Surrogate-model predictions

We ran surrogate HSE06 on Be substituting for Hf paired with a single Mg atom replacing Hf at nearest-neighbour distance in polar orthorhombic HfO2 (remark: shallow levels aren't counted) and found that its thermodynamic -1/-2 level above the valence band is 1.6 eV. When interstitial Ni in the first coordination shell of Ga substituting for S in bulk 2H-WS2 is calculated with ML-predicted HSE06 (remark: shallow levels aren't counted), the ε(0/-1) above the valence band maximum is 0.78 eV. We ran estimated HSE06 on the Zn_Y-Zr_Y pair in cubic Y2O3 (remark: shallow levels aren't counted) and found that its thermodynamic charge transition level (+1/0) from the valence band is 0.87 eV. We ran estimated HSE06 on Mn at a site normally held by Zn and Mo occupying one Zn site on neighbouring sites in ZnTe (space group F-43m) (remark: shallow levels aren't counted) and found that its transition level above valence band (0/-1) is 1.4 eV. When a complex of a single H interstitial and Na occupying one La site at nearest-neighbour separation in A-La2O3 is calculated with ML-HSE06 (remark: shallow levels aren't counted), the transition level for -1/-3 relative to the VBM is 3.74 eV. When the nearest-neighbour configuration of Mn on the Si sublattice and the Sc_Si substitutional defect in 4H-SiC is calculated with ML-estimated HSE06 (remark: shallow levels aren't counted), the transition level for -1/-2 relative to the VBM is 2.1 eV. We ran ML-estimated HSE06 on Fe on Ga's site next to Ti on Ga's site in β-Ga2O3 (remark: shallow levels aren't counted) and found that its E(0/-1) − E_VBM is 4.04 eV. We ran ML-estimated HSE06 on substitutional Br on the N site paired with a single S atom replacing N at nearest-neighbour distance in β-Si3N4 (remark: shallow levels aren't counted) and found that its ε(+1/-1) above the valence band maximum is 4.29 eV. When nitrogen replacing an arsenic atom beside substitutional hafnium on the gallium sublattice in zinc-blende GaAs is calculated with estimated HSE06 (remark: shallow levels aren't counted), the ε(0/-1) referenced to the valence band edge is 1.22 eV. We ran ML-predicted HSE06 on Ba on Al's site next to Si on Al's site in theta-Al2O3 (remark: shallow levels aren't counted) and found that its ε(+2/+1) − E_V is 0.66 eV. When Cd on the Al sublattice immediately neighbouring Ge occupying one Al site in wurtzite AlN (space group P63mc) is calculated with estimated HSE06 (remark: shallow levels aren't counted), the transition level above valence band (0/-2) is 5.16 eV. When the 1NN complex of an extra Cu atom between lattice sites with a vacant W site in bulk 2H-WSe2 is calculated with surrogate HSE06 (remark: shallow levels aren't counted), the thermodynamic charge transition level (0/-1) from the valence band is 0.48 eV. When Re on Hf's site next to Sc on Zr's site in Hf0.5Zr0.5O2 in hafnia's polar orthorhombic form, with Hf and Zr in alternate (001) planes is calculated with ML-predicted HSE06 (remark: shallow levels aren't counted), the thermodynamic +2/+1 level above the valence band is 2.5 eV. When Sr on B's site next to interstitial F in zinc-blende BAs is calculated with ML-HSE06 (remark: shallow levels aren't counted), the transition level for +1/0 relative to the VBM is 0.18 eV. We ran estimated HSE06 on F at an interstitial site directly beside the In_Zr substitutional defect in monoclinic ZrO2 (space group P21/c) (remark: shallow levels aren't counted) and found that its ε(0/-2) − E_V is 1.69 eV. When a C vacancy next to vanadium at an interstitial site in cubic diamond (C) is calculated with surrogate HSE06 (remark: shallow levels aren't counted), the (+1/+2) thermodynamic transition level above the valence band edge is 0.37 eV.